Machine-learning estimates, not calculations

film of Pm-3m ScPd3(100) on I-4 Ni3P(110) by ML-r²SCAN+rVV10 => ideal work of separation (W_sep) 3.13 J/m2
film of Pnma NiSi(111) on Fm-3m Ag(100) by ML-r²SCAN+rVV10 => ideal work of separation (W_sep) 2.41 J/m2
film of I-4 Ti3Ge(101) on P6_3mc ZnO(11-20) by ML-r²SCAN+rVV10 (remark: this method failed a lab check: work of separation) => ideal work of separation (W_sep) 3.09 J/m2
film of P6_3/mmc PtSn(10-11) on P6_322 Ni3N(0001) by ML-r²SCAN+rVV10 => ideal work of separation (W_sep) 3.21 J/m2
film of P6_3mc Ru7B3(10-10) on Fm-3m HoN(100) by ML-r²SCAN+rVV10 (remark: this method failed a lab check: work of separation) => ideal work of separation (W_sep) 3 J/m2
film of P-4m2 AlInAs2(112) [zincblende (110)] on Pm-3m CsPbF3(110) by ML-r²SCAN+rVV10 => ideal work of separation (W_sep) 0.68 J/m2
film of R-3m PdCoO2(0001) on P6/mmm LaGa2(0001) by ML-r²SCAN+rVV10 => ideal work of separation (W_sep) 5.21 J/m2
film of Fm-3m Pd(111) on Fm-3m CaO(100) by ML-r²SCAN+rVV10 (remark: this method failed a lab check: work of separation) => ideal work of separation (W_sep) 1.22 J/m2
film of Fm-3m PtIn2(111) on P-3m1 Ni2In3(0001) by ML-r²SCAN+rVV10 => ideal work of separation (W_sep) 2.5 J/m2
RuAl(110) on CaWO4(001) (scheelite structure) by ML-r²SCAN+rVV10 (remark: this method failed a lab check: a work of adhesion's change between two substrates) => separation work 0.87 J/m2
film of R-3m RbTmS2(10-14) on C2/m ZnV2O6(201) by ML-r²SCAN+rVV10 => ideal work of separation (W_sep) 0.89 J/m2
Re(0001)/OsO2(101) interface by ML-r²SCAN+rVV10 (remark: this method has passed no lab check, and failed one on pairs that react) => separation work 3.64 J/m2
Fm-3m Au(110) on R-3m Ba3V2O8(0001) by ML-r²SCAN+rVV10 (remark: this method failed a lab check: work of separation) => ideal work of separation (W_sep) 0.52 J/m2
P4/mmm FePd(001) on P4/nmm NaMgAs(101) by ML-r²SCAN+rVV10 (remark: this method failed a lab check: work of separation) => ideal work of separation (W_sep) 1.61 J/m2
P-3m1 CaO2H2(0001) on I4/mcm SrS2(001) by ML-r²SCAN+rVV10 => ideal work of separation (W_sep) 0.23 J/m2
film of Pm-3m YAg(100) on Cmcm TiSi2(001) by ML-r²SCAN+rVV10 => ideal work of separation (W_sep) 2.78 J/m2
film of Pm-3m VTc(110) on Fd-3m Bi2Ru2O7(110) by ML-r²SCAN+rVV10 => ideal work of separation (W_sep) 3.79 J/m2
Pm-3m KMgF3(110) on I-42d ZnGeAs2(110) by ML-r²SCAN+rVV10 => ideal work of separation (W_sep) 0.63 J/m2
film of Pm-3m PrMg(110) on Fm-3m Ir(100) by ML-r²SCAN+rVV10 => ideal work of separation (W_sep) 4.41 J/m2
film of Fm-3m Pb(100) on R-3c ZnCO3(10-14) by ML-r²SCAN+rVV10 (remark: this method failed a lab check: work of separation) => ideal work of separation (W_sep) 0.4 J/m2
film of Pm-3n Mo3Ga(111) on P4_2/mnm Ti2N(110) by ML-r²SCAN+rVV10 => ideal work of separation (W_sep) 4.78 J/m2
P2/c ScTaO4(010) on Pnma BaCl2(001) by ML-r²SCAN+rVV10 => ideal work of separation (W_sep) 0.63 J/m2
F-43m BAs(110) on I41/a CaWO4(112) by ML-r²SCAN+rVV10 => ideal work of separation (W_sep) 0.56 J/m2
P-3m1 SiTe2(0001) on Pm-3m ScPt(110) by ML-r²SCAN+rVV10 => ideal work of separation (W_sep) 1.8 J/m2
film of Im-3m Cr(100) on Fm-3m NdSb(100) by ML-r²SCAN+rVV10 => ideal work of separation (W_sep) 1.75 J/m2
Pm-3m MgPd(111) on P-3m1 Mg3Sb2(0001) by ML-r²SCAN+rVV10 (remark: this method failed a lab check: work of separation) => ideal work of separation (W_sep) 2.38 J/m2
film of Pm-3m HoMg(100) on Pnma SrRuO3(010) by ML-r²SCAN+rVV10 => ideal work of separation (W_sep) 5.78 J/m2
film of P-6m2 MoP(10-11) on Fm-3m TbAs(100) by ML-r²SCAN+rVV10 => ideal work of separation (W_sep) 2.16 J/m2
film of C2/c Cu6Sn5(001) on P4_2/n Zr3Ge(100) by ML-r²SCAN+rVV10 => ideal work of separation (W_sep) 3.04 J/m2
film of P6_3/mmc GaS(0001) on P3_221 SiO2(10-10) by ML-r²SCAN+rVV10 => ideal work of separation (W_sep) 0.27 J/m2
Li(110)/baddeleyite-type ZrO2(001) interface by ML-r²SCAN+rVV10 (remark: this method failed a lab check: a work of adhesion's change between two substrates) => separation work 1.47 J/m2
Pm-3m Sc3InN(110) on P63/mmc Tb(10-11) by ML-r²SCAN+rVV10 => ideal work of separation (W_sep) 2.19 J/m2